Estimates for ideal, clean interfaces

1. P63/mmc C(0001) on P-3m1 BaMg2As2(0001): ML-estimated r²SCAN+rVV10 (remark: this method failed a lab check: work of separation) work of separation 0.34 J/m²
2. Ni3S2(10-11) (R32)/Al4C3(0001) (R-3m): ML-estimated r²SCAN+rVV10 (remark: this method failed a lab check: work of separation) work of separation 1.06 J/m²
3. Ni(110) (Fm-3m)/TaRuSb(110) (F-43m): ML-estimated r²SCAN+rVV10 (remark: this method failed a lab check: work of separation) work of separation 4.13 J/m²
4. NbC(100) (Fm-3m)/CaWO4(001) (I4_1/a): ML-estimated r²SCAN+rVV10 (remark: this method failed a lab check: work of separation) work of separation 0.68 J/m²
5. ZrTe5(010) (Cmcm)/PtSb(10-11) (P6_3/mmc): ML-estimated r²SCAN+rVV10 work of separation 0.84 J/m²
6. Nb2AlC(0001) (P6_3/mmc)/PtTe(0001) (R-3m): ML-estimated r²SCAN+rVV10 work of separation 2.76 J/m²
7. MnPt(101) (P4/mmm)/NbAu2(10-10) (P6/mmm): ML-estimated r²SCAN+rVV10 work of separation 3.92 J/m²
8. ZrTe2(0001) (P-3m1)/YSi(001) (Cmcm): ML-estimated r²SCAN+rVV10 work of separation 0.9 J/m²
9. I-42m V3S(100) on Pm-3m HfRu(110): ML-estimated r²SCAN+rVV10 work of separation 3.74 J/m²
10. P63/mmc Mg(0001) on Fd-3m YIr2(110): ML-estimated r²SCAN+rVV10 work of separation 3.07 J/m²
11. BeSe(111)A (F-43m)/CaMg2As2(0001) (P-3m1): ML-estimated r²SCAN+rVV10 work of separation 0.75 J/m²
12. P-62m Pd2Si(10-10) on I4/mcm Ni2B(110): ML-estimated r²SCAN+rVV10 work of separation 3.74 J/m²
13. Cmcm CaTi2O4(001) on Fm-3m Co(111): ML-estimated r²SCAN+rVV10 work of separation 2.62 J/m²
14. P63/mcm Zr5Si3(10-10) on P63/mmc Be(10-11): ML-estimated r²SCAN+rVV10 work of separation 3.33 J/m²
15. Pm-3m BaNbO3(100) on Pnma IrSi(011): ML-estimated r²SCAN+rVV10 work of separation 2.16 J/m²
16. PtTe(0001) (R-3m)/BaS3(001) (P-42_1m): ML-estimated r²SCAN+rVV10 (remark: this method failed a lab check: work of separation) work of separation 0.27 J/m²